Machine-learning estimates for materials that may not exist (not first-principles results).

| formula | space group | case | method | remark | defect formation energy of the 0 charge state for EF at the valence band edge [eV] |
|---|---|---|---|---|---|
| Rb2Pd3Se4 | Fddd | Pd vacancy, in the growth that favours it most | ML-r²SCAN+rVV10 with HSE06 band edges | further charges may be stable | 1.2 |
| SrMgP3O2N5 | P2_1/c, #14 | Al_{Mg}, in the growth that favours it most | ML-r²SCAN with HSE06 band edges | further charges may be stable | 3.0 |
| calcium cyanamide | R-3m, #166 | Mg_{Ca}, in the growth that favours it most | ML-r²SCAN with HSE06 band edges | further charges may be stable | 0.8 |
| Nb2NiRuSn2 | I-42d, #122 | Sb_{Sn}, in the growth that favours it most | ML-r²SCAN with HSE06 band edges | further charges may be stable | 0.1 |
| Ga4C2SeS | I-4, #82 | C_{S}, in the growth that favours it most | ML-r²SCAN with HSE06 band edges | further charges may be stable | 3.8 |
| Ba4V2TeO12 | R3m, #160 | Ni_{V}, in the growth that favours it most | ML-r²SCAN with HSE06 band edges | further charges may be stable | 2.7 |
| Bi2S6O21 | P-1, #2 | Sn_{Bi}, in the growth that favours it most | ML-r²SCAN with HSE06 band edges | further charges may be stable | 1.5 |
| YLuO3 | Pnma | interstitial O, in the growth that favours it most | ML-r²SCAN with HSE06 band edges | further charges may be stable | 2.4 |
| ScN | Fm-3m | Al on Sc's site, in the growth that favours it most | ML-r²SCAN with HSE06 band edges | further charges may be stable | 1.2 |
| RhP2 | P21/c | C on P's site, in the growth that favours it most | ML-r²SCAN with HSE06 band edges | further charges may be stable | 3.2 |
| Ba2ZnSe3 | Pnma, #62 | Al_{Zn}, in the growth that favours it most | ML-r²SCAN with HSE06 band edges | further charges may be stable | 0.9 |
| calcium magnesium nitride | P-3m1, #164 | O_{N}, in the growth that favours it most | ML-r²SCAN with HSE06 band edges | further charges may be stable | 2.0 |
| BaSi7P10 | P1 | O on P's site, in the growth that favours it most | ML-r²SCAN with HSE06 band edges | further charges may be stable | 1.1 |
| NbRuSb | F-43m, #216 | Se_{Sb}, in the growth that favours it most | ML-r²SCAN with HSE06 band edges | further charges may be stable | 1.3 |
| CdCu2PbS4 | P3121 | P on S's site, in the growth that favours it most | ML-r²SCAN with HSE06 band edges | further charges may be stable | 1.6 |
| SrCuScSe2S | Cmcm, #63 | Zr_{Sc}, in the growth that favours it most | ML-r²SCAN with HSE06 band edges | further charges may be stable | 0.7 |
| RhSbP | P21/c | Ga on P's site, in the growth that favours it most | ML-r²SCAN with HSE06 band edges | further charges may be stable | 0.8 |
| SrCaGe | P4/nmm, #129 | B_{Ge}, in the growth that favours it most | ML-r²SCAN with HSE06 band edges | further charges may be stable | 2.1 |
| Cd2SnGeP4 | I-4, #82 | As_{Ge}, in the growth that favours it most | ML-r²SCAN with HSE06 band edges | further charges may be stable | 1.5 |
| CdBe2Se3 | Fdd2, #43 | In_{Cd}, in the growth that favours it most | ML-r²SCAN with HSE06 band edges | further charges may be stable | 1.3 |
| In3GaS4 | Pm | In vacancy, in the growth that favours it most | ML-r²SCAN+rVV10 with HSE06 band edges | further charges may be stable | 2.2 |
| Mg2Zr5Zn3As5N5 | C2/c, #15 | Va_{N}, in the growth that favours it most | ML-r²SCAN with HSE06 band edges | further charges may be stable | 1.6 |
| La2SmInO6 | I-42m | interstitial O, in the growth that favours it most | ML-r²SCAN with HSE06 band edges | further charges may be stable | 2.0 |
| SeS2 | P63/mmc | Cr on Se's site, in the growth that favours it most | ML-r²SCAN+rVV10 with HSE06 band edges | further charges may be stable | 1.2 |